Neural-network predictions for materials that may not exist (not first-principles results)

GeTeS glass (atomic ratio Ge:Te:S = 35:28:37); ML-r2SCAN+D3 (remark: a learned potential made the glass); energy of formation (E_form) -0.12 eV/atom
GaAsTeS glass (atomic ratio Ga:As:Te:S = 6:18:45:31); ML-r2SCAN+D3 (remark: a learned potential made the glass); energy of formation (E_form) -0.04 eV/atom